Machine-learning estimates

Formula; Symmetry; System; Theory; Remark; Result
CoP4O12; P-1, no. 2; single P ↔ Co site swap, charge: 0; ML-r²SCAN+U; -; formation energy of a close antisite pair 2.51 eV
ordered Sc0.8Ga0.2N(010) surface; Cmc2_1, no. 36; -; ML-r²SCAN+rVV10; -; surface formation energy 1.62 J/m^2
AuPb4O20P4; P2_1/c, no. 14; -; ML-r²SCAN+U; -; estimated band gap 0.48 eV
monolayer SnS on NbS2; -; -; ML-r²SCAN+rVV10 with HSE06 band edges; this method failed a lab check; n-type SBH 1.88 eV